Estimates, from a fitted model

For each compound: ML-estimated ion-clamped dielectric constant; ML-estimated fusion temperature [K]; ML-estimated thermal conductivity λ [W/(cm K)]; ML-estimated modulus of compression [GPa]; ML-estimated Debye temperature [kelvins]
AlGe: 20.8 829 0.10 69 349
Mg2SiS4: 4.71 1506 0.025 60 420
Sn0.24SePb0.76: 25.9 1261 0.013 51 177
YWN3: 6.9 1886 0.074 94 370
Ho2NiO4: 4.34 2263 0.030 157 377
CuF: 3.43 867 0.023 62 233
Al0.64In0.13Ga0.2185B0.0115N: 4.56 2144 0.11 189 710
Rb3Ga2Br3Cl6: 2.70 571 0.0055 11.8 138
Ag0.85Li0.15I: 4.44 700 0.0023 23.1 108
Pb3MgNb2S9: 9.4 1232 0.0068 44.8 234
Ni0.24Zn0.76O: 4.40 1876 0.08 170 503
Ba2FeInS5: 5.7 1450 0.013 46.6 243
KTaAl2O6: 3.17 1791 0.032 112 494
Eu2Ge2O7: 3.52 1757 0.044 123 386
PbCl1.92F0.08: 4.74 766 0.0053 33.7 148
AlNaS2: 3.83 1269 0.032 34.1 315
Na3Gd2F9: 2.08 1154 0.025 63 354
Fe(AsS2)2: 8.6 819 0.021 31.1 255
La2MnCuO6: 6.7 1854 0.029 146 390
Al0.64B0.0046In0.13Ga0.2254N: 4.56 2160 0.11 188 709
CuSbTe2: 21.8 771 0.035 37.7 186
InSe2Br11: 4.83 421 0.0052 10.3 119
Cd0.85Zn0.15Te: 7.2 1289 0.023 42.2 166
RbYAs2O7: 2.79 1416 0.020 49.1 331
Cr2GeO4: 5.3 1740 0.036 133 496
Ca0.96Si0.04ZrO3: 4.15 2652 0.038 159 611
HfMn3F10: 2.16 1218 0.016 80 369
Fe2MoS4 [Pnma]: 14.1 1373 0.031 82 359
Li2YF5: 2.12 1068 0.031 70 465
Rb3DyI6: 3.18 925 0.0051 10.5 105
Li3CuBr5: 3.40 675 0.014 18.4 174
O2Br: 4.01 354 0.032 16.0 200